Surrogate-model predictions

According to estimated r2SCAN+rVV10, the Be (0001)/Ti-terminated Ti2SnC (0001) (211 MAX structure) interface (remark: this method has passed no lab check, and failed one on pairs that react) has a work of separation of 4.22 J/m2.